Estimates, from a fitted model

Columns: ML-estimated bulk modulus [GPa]; ML-estimated shear modulus [GPa]; ML-estimated thermal conductivity λ [W/(m K)]; ML-estimated Debye temperature θ_D [K]; ML-estimated volume per atom [Å³/atom]
dipotassium diselenide (KSe) = 18.3 8.7 1.10 188 35
CrGeSe3 = 41.0 21.8 2.78 233 22
LiS5SiTa = 31.8 20.7 1.64 272 21
HfWFe = 204 87 15.0 308 16.0
FeSbO3 = 96 49.3 5.1 402 12.8
Co1.57Cu0.43SiO4 = 142 57 3.54 522 10.6
Ba3Sm6Al6TeO23 = 132 67 1.90 450 13.9
Dy2Sc2SiTeS3 = 72 42.8 1.43 314 22
Te5O8P2 [C2/c] = 32.1 19.5 2.94 238 17.8
Ba0.92Ni4Sn5.11Sb6.89 [Im-3] = 86 45.3 15.5 268 23
Co1.04Al1.96O4 [Fd-3m] = 216 101 8.6 748 9.5
RhSc4 = 73 25.4 2.38 271 22
Ti0.7V0.3 = 113 31.7 13.6 287 16.4
Ni2Si3Sb = 127 57 31.2 402 15.2
AlSiMo = 175 123 13.5 591 14.3
Ti6MnSiC4 = 181 129 12.5 685 11.9
fluorine (F) = 4.01 3.52 2.33 157 15.2
ScOs2.72Si1.28 = 265 129 15.4 380 14.4
Co(CsS3)2 [P42/mnm] = 15.3 7.6 1.14 166 29
Au3S5 = 31.1 14.1 3.32 165 22
Ca2GeSe4 = 38.1 18.0 1.48 236 28
TlH2 = 15.3 8.1 3.75 135 17.1
TiN0.7735P0.1365 = 252 157 20.4 759 10.5
PSN = 30.4 25.3 12.5 368 17.8